Estimated by a model fitted to DFT

P63/mmc Pt2Si3(0001) on Fm-3m Co(100) / ML-estimated r²SCAN+rVV10 / separation work 3.72 J m-2
Fe3Al2Si4(001) [Cmcm] deposited on Ti2InN(10-10) [P6_3/mmc] / ML-estimated r²SCAN+rVV10 / separation work 2.12 J m-2
ZrSi2(010) [Cmcm] deposited on Nb2C(100) [Pnma] / ML-estimated r²SCAN+rVV10 / separation work 3.74 J m-2
FeNi3(110) [Pm-3m] deposited on BaSnO3(100) [Pm-3m] / ML-estimated r²SCAN+rVV10 (remark: this method failed a lab check: work of separation) / separation work 2.26 J m-2
SrPd2(100) [Fd-3m] deposited on CoB(110) [Pnma] / ML-estimated r²SCAN+rVV10 / separation work 2.94 J m-2
Rb2Se3(010) [Cmc2_1] deposited on MgS(100) [Fm-3m] / ML-estimated r²SCAN+rVV10 / separation work 0.3 J m-2
Sn(100) [I4_1/amd] deposited on SrGa4(103) [I4/mmm] / ML-estimated r²SCAN+rVV10 / separation work 1.11 J m-2
CuMnAs(100) [P4/nmm] deposited on Hf(10-10) [P6_3/mmc] / ML-estimated r²SCAN+rVV10 / separation work 3.24 J m-2
CuAu(001) [P4/mmm] deposited on Ar(110) [Fm-3m] / ML-estimated r²SCAN+rVV10 (remark: this method failed a lab check: work of separation) / separation work 0.2 J m-2
GaS(0001) [P6_3/mmc] deposited on RbDyS2(0001) [R-3m] / ML-estimated r²SCAN+rVV10 / separation work 0.2 J m-2
Nb4AlC3(0001) [P6_3/mmc] deposited on ZnPdF6(01-12) [R-3] / ML-estimated r²SCAN+rVV10 (remark: this method failed a lab check: work of separation) / separation work 5.98 J m-2
PtCoO2(01-12) [R-3m] deposited on CuSe2(101) [Pnnm] / ML-estimated r²SCAN+rVV10 / separation work 1.22 J m-2
Ag3Sn(001) [Pmmn] deposited on InGaO3(0001) [P6_3/mmc] / ML-estimated r²SCAN+rVV10 (remark: this method failed a lab check: work of separation) / separation work 0.72 J m-2
BiF3(100) [Pnma] deposited on Y2GeO5(10-1) [C2/c] / ML-estimated r²SCAN+rVV10 / separation work 1.46 J m-2
Pnma SrNbO3(010) on Fm-3m Co2MnAl(100) / ML-estimated r²SCAN+rVV10 / separation work 3.62 J m-2
Mg(0001) [P6_3/mmc] deposited on ZrRu(111) [Pm-3m] / ML-estimated r²SCAN+rVV10 / separation work 3.14 J m-2
orthorhombic perovskite-type CaTiO3(100) covered by Mo(110) / ML-estimated r²SCAN+rVV10 (remark: this method failed a lab check: a work of adhesion's change between two substrates) / ideal work of separation (W_sep) 1.96 J m-2
P63/mmc Ti2AlC(0001) on P4/mbm Nb3B2(111) / ML-estimated r²SCAN+rVV10 / separation work 4.67 J m-2
Si-terminated A15-type Mo3Si(110) covered by NiAl(110) / ML-estimated r²SCAN+rVV10 (remark: this method has passed no lab check, and failed one on pairs that react) / ideal work of separation (W_sep) 3.06 J m-2
Mo(100) [Im-3m] deposited on RbO(001) [Immm] / ML-estimated r²SCAN+rVV10 (remark: this method failed a lab check: work of separation) / separation work 0.32 J m-2
BaTiO3(11-20) [R3m] deposited on KMgF3(110) [Pm-3m] / ML-estimated r²SCAN+rVV10 / separation work 2.24 J m-2
PtSn(10-11) [P6_3/mmc] deposited on SrGd2O4(100) [Pnma] / ML-estimated r²SCAN+rVV10 (remark: this method failed a lab check: work of separation) / separation work 1.06 J m-2
Ni3Se2(11-20) [R32] deposited on TiS3(001) [P2_1/m] / ML-estimated r²SCAN+rVV10 (remark: this method failed a lab check: work of separation) / separation work 1.77 J m-2
Al(111) [Fm-3m] deposited on Fe4N(111) [Pm-3m] / ML-estimated r²SCAN+rVV10 / separation work 4.23 J m-2
Pm-3m ErMg(100) on I4/mmm Sr4As2O(001) / ML-estimated r²SCAN+rVV10 (remark: this method failed a lab check: work of separation) / separation work 1.07 J m-2
W2C(010) [Pbcn] deposited on LaRu2(111) [Fd-3m] / ML-estimated r²SCAN+rVV10 / separation work 3.91 J m-2
WB(001) [I4_1/amd] deposited on SrAu2O4(112) [I4_1/a] / ML-estimated r²SCAN+rVV10 (remark: this method failed a lab check: work of separation) / separation work 3 J m-2
MoGe2(001) [Pnma] deposited on Li(110) [Im-3m] / ML-estimated r²SCAN+rVV10 / separation work 2.37 J m-2
NiAl(110) on Al2O3(11−20) (corundum structure) / ML-estimated r²SCAN+rVV10 (remark: this method failed a lab check: a work of adhesion's change between two substrates) / ideal work of separation (W_sep) 1.8 J m-2
TaN(11-20) [P-6m2] deposited on RbHoS2(10-14) [R-3m] / ML-estimated r²SCAN+rVV10 (remark: this method failed a lab check: work of separation) / separation work 1.55 J m-2
Pm-3m ZrRu(110) on R-3c Al2O3(0001) / ML-estimated r²SCAN+rVV10 (remark: this method failed a lab check: work of separation) / separation work 2.07 J m-2
Nb3Pt(110) [Pm-3n] deposited on GaN(11-20) [P6_3mc] / ML-estimated r²SCAN+rVV10 (remark: this method failed a lab check: work of separation) / separation work 3.1 J m-2